# Machine-learning estimates for real and hypothetical materials

According to ML-r2SCAN+SOC, Tl2Cd2(SeO4)3 (space group P212121) has a valence-band spin splitting Δ$_v$ of 1.31 meV. At the ML-r2SCAN+SOC level, Ga3N2O2F11 (space group C2/c) shows a valence-band spin splitting Δ$_v$ of 0.00 meV. According to ML-r2SCAN+SOC, PbTiO4 (space group I41/a) has a valence-band spin splitting Δ$_v$ of 0.00 meV. According to ML-r2SCAN+SOC, C$_{12}$Li$_6$O$_4$S$_4$ (space group P2$_1$/c, #14) has a valence-band spin splitting Δ$_v$ of 0.00 meV. At the ML-r2SCAN+SOC level, RbPbO(SbO4) (space group Pna21) shows a valence-band spin splitting Δ$_v$ of 0.13 meV. According to ML-r2SCAN+SOC, SnPO$_3$F (space group P2$_1$/c, #14) has a valence-band spin splitting Δ$_v$ of 0.00 meV. According to ML-r2SCAN+SOC, CsK$_3$SnS$_4$ (space group P$\bar{1}$, #2) has a valence-band spin splitting Δ$_v$ of 0.00 meV. According to ML-r2SCAN+SOC, RbCl·H2O (space group Pmm2) has a valence-band spin splitting Δ$_v$ of 0.07 meV. According to ML-r2SCAN+SOC, TlBiSb2S6 (space group P21) has a valence-band spin splitting Δ$_v$ of 7.17 meV. At the ML-r2SCAN+SOC level, BaMgCr$_2$O$_8$ (space group R$\bar{3}$, #148) shows a valence-band spin splitting Δ$_v$ of 0.00 meV. According to ML-r2SCAN+SOC, RbNaZnP$_2$O$_7$ (space group P2$_1$/c, #14) has a valence-band spin splitting Δ$_v$ of 0.00 meV. According to ML-r2SCAN+SOC, Y3WN5 (space group P-43m) has a valence-band spin splitting Δ$_v$ of 0.05 meV. At the ML-r2SCAN+SOC level, K$_2$AlTlCrO$_6$ (space group Pmmn, #59) shows a valence-band spin splitting Δ$_v$ of 0.00 meV. According to ML-r2SCAN+SOC, CaSnOS (space group Pnma, #62) has a valence-band spin splitting Δ$_v$ of 0.00 meV. At the ML-r2SCAN+SOC level, (C$_2$H$_{10}$Ca$_2$)Br$_2$ (space group C2/m, #12) shows a valence-band spin splitting Δ$_v$ of 0.00 meV. According to ML-r2SCAN+SOC, Bi$_2$Sc$_4$S$_9$ (space group P$\bar{3}$c1, #165) has a valence-band spin splitting Δ$_v$ of 0.00 meV. At the ML-r2SCAN+SOC level, C$_{16}$H$_{24}$V$_6$O$_{10}$ (space group P$\bar{1}$, #2) shows a valence-band spin splitting Δ$_v$ of 0.00 meV. At the ML-r2SCAN+SOC level, Cs$_4$K$_2$Ge$_3$ (space group I$\bar{4}$, #82) shows a valence-band spin splitting Δ$_v$ of 5.16 meV. According to ML-r2SCAN+SOC, HgIn2Te4 (space group I-42m) has a valence-band spin splitting Δ$_v$ of 0.00 meV. According to ML-r2SCAN+SOC, InH$_9$C$_{13}$Br$_3$N$_2$ (space group Pbcn, #60) has a valence-band spin splitting Δ$_v$ of 0.00 meV. According to ML-r2SCAN+SOC, K2Ni3PtS6 (space group P-3m1) has a valence-band spin splitting Δ$_v$ of 0.00 meV. According to ML-r2SCAN+SOC, CaSn$_2$O$_2$(AsO$_4$)$_2$ (space group Fddd, #70) has a valence-band spin splitting Δ$_v$ of 0.00 meV. At the ML-r2SCAN+SOC level, K$_2$AgVSe$_4$ (space group Fddd, #70) shows a valence-band spin splitting Δ$_v$ of 0.00 meV. At the ML-r2SCAN+SOC level, MoSb$_3$(PO$_4$)$_6$ (space group R3, #146) shows a valence-band spin splitting Δ$_v$ of 0.07 meV.